Learned estimates of DFT results for real and hypothetical materials (not calculations)

crystal & method & remark & mean coordination of the cations \\
\hline
non-crystalline Hf0.53Nb0.28La0.19O2.045 & ML-r2SCAN+rVV10 & a learned potential made the glass & 6.43 \\
amorphous Sn69Mo26Zn5 oxide & ML-r2SCAN+rVV10 & a learned potential made the glass & 5.61 \\
non-crystalline Zr0.47Ti0.34Si0.15W0.04O2.04 & ML-r2SCAN+rVV10 & a learned potential made the glass & 5.75 \\
amorphous Sn84In16 oxide & ML-r2SCAN+rVV10 & a learned potential made the glass & 5.88 \\
non-crystalline Ga0.4In0.39Si0.21O1.605 & ML-r2SCAN+rVV10 & a learned potential made the glass & 4.83 \\
amorphous Hf50Si33Al17 oxide & ML-r2SCAN+rVV10 & a learned potential made the glass & 5.18 \\
non-crystalline Hf0.46Y0.23Bi0.17Al0.14O1.73 & ML-r2SCAN+rVV10 & a learned potential made the glass & 5.95 \\
non-crystalline Mg0.54B0.25Al0.21O1.23 & ML-r2SCAN+rVV10 & a learned potential made the glass & 4.35 \\
non-crystalline Al0.86Ba0.14O1.43 & ML-r2SCAN+rVV10 & a learned potential made the glass & 4.88 \\
amorphous Hf93Bi7 oxide & ML-r2SCAN+rVV10 & a learned potential made the glass & 6.40 \\
non-crystalline Si0.55Ge0.4B0.05O1.975 & ML-r2SCAN+rVV10 & a learned potential made the glass & 3.96 \\
non-crystalline Si0.56Ta0.44OxNy (N/(N+O) = 0.48) & ML-r2SCAN+rVV10 & a learned potential made the glass & 4.55 \\
amorphous Si73Mg27 oxide & ML-r2SCAN+rVV10 & a learned potential made the glass & 4.14 \\
amorphous Ge oxynitride with 50% N & ML-r2SCAN+rVV10 & a learned potential made the glass & 4.28 \\
non-crystalline Si0.48Al0.4K0.12O1.62 & ML-r2SCAN+rVV10 & a learned potential made the glass & 4.51 \\
non-crystalline Hf0.5Ti0.35Si0.15O2 & ML-r2SCAN+rVV10 & a learned potential made the glass & 5.73 \\